Estimates for ideal, clean interfaces

## cubic Cu(111) on a cubic YNiSb(100) substrate
ML-predicted r²SCAN+rVV10 results
remark: this method failed a lab check: work of separation
work of separation: 2.17 J/m²

## I4/mmm Ca4P2O(110) on R-3m RbHoS2(10-14)
ML-predicted r²SCAN+rVV10 results
work of separation: 0.68 J/m²